formula & symmetry & system & method & remark & electron affinity [eV] \\
\hline
CaC2O5 & C2/c & (10-3) surface, from the bulk band edges & ML-r²SCAN & - & 2.12 \\
HgCl & P3221 & (01-11) surface, from the bulk band edges & ML-r²SCAN+rVV10 & - & 4.35 \\
Y$_{3}$Ge$_{5}$ON$_{9}$(010) & Pbcm & from the bulk band edges & ML-r²SCAN & - & 2.44 \\
TeO$_{2}$(110) & C2/c & from the bulk band edges & ML-r²SCAN+rVV10 & - & 2.81 \\
K$_{3}$GdV$_{2}$O$_{8}$(100) & P2$_{1}$/m & from the bulk band edges & ML-HSE & - & 0.92 \\
(001)-oriented Y6IrI10 surface & No. 2 & from the bulk band edges & ML-r²SCAN+rVV10 & - & 3.94 \\
SrGa$_{2}$O$_{4}$(001) & C2 & from the bulk band edges & ML-r²SCAN & - & 2.96 \\
AuFeF$_{6}$(11-20) & R-3 & from the bulk band edges & ML-r²SCAN & - & 7.69 \\
BaAg2SiSe4 & I222 & (010) surface, from the bulk band edges & ML-HSE & - & 3.76 \\
BaS & Fm-3m & (210) surface, from the bulk band edges & ML-HSE & - & 1.84 \\
Sc$_{2}$ZnTeO$_{6}$(10-11) & R-3m & from the bulk band edges & ML-HSE & - & 2.48 \\
InCd$_{2}$S$_{3}$(13-3) & Cc & from the bulk band edges & ML-r²SCAN+rVV10 & - & 4.77 \\
Ca$_{2}$Ni$_{7}$O$_{11}$(110) & C2/m & from the bulk band edges & ML-r²SCAN & - & 4.19 \\
RbFe$_{2}$S$_{3}$(100) & P2$_{1}$/m & from the bulk band edges & ML-HSE & - & 2.76 \\
H2BeSiO4 & Pc & (011) surface, from the bulk band edges & ML-HSE & - & 0.78 \\
NaLiS$_{3}$(-111) & P-1 & from the bulk band edges & ML-HSE & - & 2.80 \\
Li$_{2}$HfO$_{3}$(11-2) & C2/c & from the bulk band edges & ML-r²SCAN & - & 1.18 \\
Li$_{2}$SiSn$_{3}$P$_{6}$(010) & Cc & from the bulk band edges & ML-HSE & - & 3.70 \\
Ag$_{2}$MgGeTe$_{4}$(112) & I-4 & from the bulk band edges & ML-r²SCAN+rVV10 & - & 4.95 \\
ordered SrSe$_{0.2}$S$_{0.8}$(010) & C2/m & from the bulk band edges & ML-HSE & - & 1.87 \\
PtO$_{2}$(12-1) & C2/c & from the bulk band edges & ML-r²SCAN+rVV10 & - & 6.07 \\
MgNi$_{2}$O$_{3}$(100) & Fm-3m & from the bulk band edges & ML-r²SCAN & - & 1.40 \\
Mg$_{4}$ZrO$_{6}$(11-20) & R-3c & from the bulk band edges & ML-r²SCAN & - & 0.86 \\
CaCd$_{7}$Se$_{8}$(110) & F-43m & from the bulk band edges & ML-r²SCAN & - & 4.69 \\
Ba$_{3}$MgCa$_{2}$Te$_{6}$(11-2) & C2/m & from the bulk band edges & ML-r²SCAN+rVV10 & - & 2.69 \\
ZnHg$_{2}$Te$_{3}$(010) & Cc & from the bulk band edges & ML-r²SCAN+rVV10 & - & 4.95 \\
Li$_{3}$MgSiN$_{3}$(010) & Pbca & from the bulk band edges & ML-r²SCAN & - & -0.09 \\
Sr4TeSe2S & I-42m & (001) surface, from the bulk band edges & ML-HSE & - & 2.28 \\
Be$_{3}$Al$_{2}$Th$_{3}$O$_{12}$(110) & Ia-3d & from the bulk band edges & ML-r²SCAN & - & 1.95 \\
Nd$_{2}$B$_{8}$O$_{15}$(010) & P2/c & from the bulk band edges & ML-HSE & 4f levels left out & 0.71 \\
Au$_{3}$VOS$_{3}$(0001) & R3m & from the bulk band edges & ML-HSE & - & 4.46 \\
ZrNb$_{4}$O$_{8}$(0001) & P-6m2 & from the bulk band edges & ML-HSE & - & 2.69 \\